All values below are estimates from a machine-learned model of what the named method would give, not calculations or measurements. Some random noise has been added.

Estimated r2SCAN puts the best-site segregation energy (interface minus semiconductor interior) for the Hf interstitial located at the SiGe (100)/Ti0.6Zn0.4O1.6 boundary (remark: an idealized interface; a learned potential made the glass) at -5.1 eV.
The entry for an interstitial Zr atom sitting between the Pd2As film and the silicon (100) surface (remark: an idealized interface) records the estimated r2SCAN segregation energy per dopant atom as -2.8 eV.
For the segregation energy (minimum dopant energy over interface sites minus its energy within the semiconductor) for one Pt atom in an interstitial position at the buried interface of hafnium digermanide-covered silicon (110) (remark: an idealized interface), the estimated r2SCAN value is -2.3 eV.
With the estimated r2SCAN functional, the minimum segregation energy (interface minus semiconductor interior, at the most favourable site) for one Nb atom in an interstitial position at an interface site in the lead/silicon (110) stack (remark: an idealized interface) works out to about -1.5 eV.
The energy of segregation (dopant at the optimal interface site minus dopant in the semiconductor) obtained with estimated r2SCAN for the hafnium nitride/SiGe (110) heterointerface hosting an extra Zn atom between lattice sites (remark: an idealized interface) is -2.1 eV.
The short answer is that the estimated r2SCAN bulk-to-interface transfer energy (dopant energy at the best interface site minus that in the semiconductor) for the Al_Si substitutional defect at the interface between hafnium monosilicide and SiGe (110) (remark: an idealized interface) is -0.7 eV.
For the segregation energy per dopant atom for a single Fe interstitial located at the silicon (100)/TaYO4 boundary (remark: an idealized interface; a learned potential made the glass), the estimated r2SCAN value is -0.2 eV.
For reference, the estimated r2SCAN energy of segregation (dopant at the optimal interface site minus dopant in the semiconductor) for Te on a host lattice site at the interface of Si3Ge (001) with an overlayer of alumina (remark: an idealized interface; a learned potential made the glass) is about -2.0 eV.
Evaluating the segregation energy for the La0.6Sc0.4O1.5/SiGe (100) interface with a substitutional Sb atom (remark: an idealized interface; a learned potential made the glass) with estimated r2SCAN gives -0.3 eV.
The estimated r2SCAN segregation energy (best interface site versus semiconductor bulk, negative values favour pile-up) for one B atom in place of a host Si atom in the interfacial region of HfGe/silicon (110) (remark: an idealized interface) is -1.6 eV.
For interstitial Cl at the interface between Y0.8Al0.2O1.5 and silicon (100) (remark: an idealized interface; a learned potential made the glass), the minimum segregation energy (interface minus semiconductor interior, at the most favourable site) expected from estimated r2SCAN is about -5.44 eV.
For a substitutional Zn atom located at the silicon (111)/Y3Ge5 (AlB2 type with ordered vacancies) boundary (remark: an idealized interface), we find the estimated r2SCAN segregation energy (minimum dopant energy over interface sites minus its energy within the semiconductor) to be -1.6 eV.
If estimated r2SCAN is used for an interstitial Ti atom placed at the NbCo2Ga-on-silicon (100) interface (remark: an idealized interface), the resulting interface segregation energy (referenced to the dopant inside the semiconductor, negative if the best interface site attracts it) is -1.77 eV.
As for the Cl interstitial located at the silicon (100)/Ta0.9Nb0.1O2.5 boundary (remark: an idealized interface; a learned potential made the glass), the dopant segregation energy with estimated r2SCAN comes out at -3.03 eV.
For a system consisting of an interface between tungsten digermanide and silicon (111) containing substitutional S on the Si site (remark: an idealized interface), the estimated r2SCAN minimum segregation energy (interface minus semiconductor interior, at the most favourable site) is -2.30 eV.
For a substitutional Zn atom at the junction of alpha-FeSi2 and SiGe (100) (remark: an idealized interface), the segregation energy (negative when the best interface site is more stable than a site inside the semiconductor) at the estimated r2SCAN level of theory is about -1.4 eV.
The segregation energy per dopant atom obtained with estimated r2SCAN for interstitial Al at the buried interface of La0.9Ga0.1O1.5-covered SiGe (100) (remark: an idealized interface; a learned potential made the glass) is -4.9 eV.
Question: For Bi on a host lattice site at the plane of contact between platinum monogermanide (MnP type) and silicon (111) (remark: an idealized interface), what is the segregation energy (minimum dopant energy over interface sites minus its energy within the semiconductor) in estimated r2SCAN? Answer: -1.0 eV.
